Surrogate-model predictions

When the hexagonal MoSe₂(0001)/benitoite-type BaTiSi₃O₉(0001) interface is calculated with ML-predicted r²SCAN+rVV10, the work of separation is 0.36 J/m². We ran ML-predicted r²SCAN+rVV10 on the bcc Li(111)/trigonal CaZn₂As₂(0001) interface (remark: this method failed a lab check: work of separation) and found that its work of separation is 1.5 J/m². When I4/mcm Mo5Si3(100) on I4/mcm V5Si3(100) is calculated with ML-predicted r²SCAN+rVV10, the work of separation is 5.28 J/m². We ran ML-predicted r²SCAN+rVV10 on the orthorhombic FeB(001)/orthorhombic CsO(010) interface (remark: this method failed a lab check: work of separation) and found that its work of separation is 0.48 J/m². We ran ML-predicted r²SCAN+rVV10 on the fcc Au(111)/orthorhombic SrCO₃(101) interface (remark: this method failed a lab check: work of separation) and found that its work of separation is 0.49 J/m². We ran ML-predicted r²SCAN+rVV10 on the hcp Er(101̄1)/hexagonal MoTe₂(0001) interface (remark: this method failed a lab check: work of separation) and found that its work of separation is 1.75 J/m². We ran ML-predicted r²SCAN+rVV10 on the cubic LuS(100)/orthorhombic Bi₂SiO₅(110) interface (remark: this method failed a lab check: work of separation) and found that its work of separation is 1.73 J/m². When Pnma YCuS2(101) on R-3m RbTmS2(10-11) is calculated with ML-predicted r²SCAN+rVV10, the work of separation is 0.72 J/m². We ran ML-predicted r²SCAN+rVV10 on the rhombohedral Pt₂Te₃(0001)/hexagonal ZrB₂(112̄0) interface and found that its work of separation is 1.5 J/m². We ran ML-predicted r²SCAN+rVV10 on the tetragonal CuAl₂(110)/cubic CsPbCl₃(100) interface (remark: this method failed a lab check: work of separation) and found that its work of separation is 0.86 J/m². We ran ML-predicted r²SCAN+rVV10 on C2/m TaSb2(001) on I-42d CdSnAs2(110) (remark: this method failed a lab check: work of separation) and found that its work of separation is 1.89 J/m². We ran ML-predicted r²SCAN+rVV10 on the orthorhombic Cu₂GeTe₃(121)/fcc Al(111) interface and found that its work of separation is 1.02 J/m². We ran ML-predicted r²SCAN+rVV10 on P4/mmm TiAl(101) on Pm-3m VIr3(110) and found that its work of separation is 5.09 J/m². We ran ML-predicted r²SCAN+rVV10 on the cubic HfW₂(110)/skutterudite IrSb₃(110) interface (remark: this method failed a lab check: work of separation) and found that its work of separation is 3.67 J/m². We ran ML-predicted r²SCAN+rVV10 on the cubic LuPd(111)/trigonal HfS₂(0001) interface (remark: this method failed a lab check: work of separation) and found that its work of separation is 1.49 J/m². We ran ML-predicted r²SCAN+rVV10 on the tetragonal CuGaS₂(101)/rhombohedral LaAlO₃(101̄4) interface and found that its work of separation is 1.02 J/m². We ran ML-predicted r²SCAN+rVV10 on I4/mmm Y2BiO2(103) on P63/mmc Co(10-10) and found that its work of separation is 1.84 J/m². We ran ML-predicted r²SCAN+rVV10 on the tetragonal Nb₄N₅(100)/hexagonal Ti₂InN(0001) interface and found that its work of separation is 4.45 J/m². We ran ML-predicted r²SCAN+rVV10 on P63/mmc NiAs(10-10) on Cmcm CaPtO3(110) (remark: this method failed a lab check: work of separation) and found that its work of separation is 2.21 J/m². We ran ML-predicted r²SCAN+rVV10 on the cubic CuI(110)/hexagonal SrP(101̄0) interface and found that its work of separation is 0.9 J/m². When the α-Ti₃AlC₂(0001)/CsCl-type YbPd(111) interface is calculated with ML-predicted r²SCAN+rVV10, the work of separation is 3.43 J/m². When CoSi₂(110) covered by Sr(001) is calculated with ML-predicted r²SCAN+rVV10 (remark: this method has passed no lab check, and failed one on pairs that react), the work of separation is 1.88 J/m². We ran ML-predicted r²SCAN+rVV10 on the ε-Cu₁₅Si₄(110)/CsCl-type ThTe(110) interface and found that its work of separation is 2.18 J/m². We ran ML-predicted r²SCAN+rVV10 on the hexagonal LaCu₂(0001)/fluorite CaF₂(111) interface (remark: this method failed a lab check: work of separation) and found that its work of separation is 0.48 J/m².